Surrogate-model predictions (not calculations)

compound  space group  theory  remark  ω_max(Γ) [1/cm]
Al4Te5Se2  I4122  ML-r2SCAN meta-GGA  without LO-TO splitting  384
U3Se8(SeH)2  P-1  ML-r2SCAN meta-GGA  without LO-TO splitting  1828